These calculated values have been blurred a little, so none is exact

| crystal | space group | case | method | remark | binding energy (positive if they attract) (Al_Zr(+1) + Ti_Hf(+1) → Al_Zr–Ti_Hf(+2)) [eV] |
|---|---|---|---|---|---|
| HfZrO4 | Pc | Al on Zr's site next to Ti on Hf's site, an ordered alloy | approximate HSE06 | the host may rearrange around Al_Zr–Ti_Hf(+2); the host may rearrange around Al_Zr(+1) | 0.15 |